Surrogate-model predictions

estimated r2SCAN+rVV10 gives Pd(111) on a tugarinovite-type MoO2(010) substrate (remark: this method has passed no lab check, and failed one on pairs that react) an interface separation energy of 1.31 J m-2.
estimated r2SCAN+rVV10 gives an YPt2(110)/CaCN2(01-12) junction (remark: this method failed a lab check: work of separation) a work of separation per unit area of 1.12 J m-2.
estimated r2SCAN+rVV10 gives a Pd2Ge(11-21)/Y2BiO2(101) junction a work of separation per unit area of 1.4 J m-2.
estimated r2SCAN+rVV10 gives Re(0001) on Si3N4(0001) (α-silicon nitride structure) (remark: this method failed its lab check) an interface separation energy of 2.57 J m-2.
estimated r2SCAN+rVV10 predicts that a ZnAl2Se4(100)/KH(100) junction has a work of separation per unit area of 0.26 J m-2.
estimated r2SCAN+rVV10 predicts that Rh(001) on a lithiophosphate-type Li3PO4(110) substrate (remark: this method failed a lab check: a work of adhesion's change between two substrates) has an interface separation energy of 0.69 J m-2.
estimated r2SCAN+rVV10 predicts that P42/mnm MoO2(100) on Pm-3m LaZn(110) has a work of separation per unit area of 2.16 J m-2.
estimated r2SCAN+rVV10 predicts that a Cd(0001)/Hf3Si2(100) junction has a work of separation per unit area of 2.16 J m-2.
estimated r2SCAN+rVV10 gives a HfPdSn(100)/CaTe(100) junction a work of separation per unit area of 1.59 J m-2.
estimated r2SCAN+rVV10 gives Pm-3m LaCd(111) on Pnnm CrB4(001) a work of separation per unit area of 3 J m-2.
estimated r2SCAN+rVV10 predicts that F-43m TbNiSb(110) on F-43m AlSb(110) has a work of separation per unit area of 1.75 J m-2.
estimated r2SCAN+rVV10 predicts that an InGaAs2(112) [zincblende (110)]/Cu2O(110) junction has a work of separation per unit area of 1.31 J m-2.
estimated r2SCAN+rVV10 gives a MgB2(10-11)/LaRu2(110) junction a work of separation per unit area of 3.45 J m-2.
estimated r2SCAN+rVV10 predicts that Fm-3m HfC(100) on P63mc ZnO(10-10) (remark: this method failed a lab check: work of separation) has a work of separation per unit area of 1.63 J m-2.
estimated r2SCAN+rVV10 predicts that Fd-3m ZrW2(110) on P63/mmc Ti3AlC2(0001) has a work of separation per unit area of 4.3 J m-2.
estimated r2SCAN+rVV10 predicts that Pm-3m ThRh3(100) on I-42m Cu2ZnSiTe4(001) (remark: this method failed a lab check: work of separation) has a work of separation per unit area of 2.84 J m-2.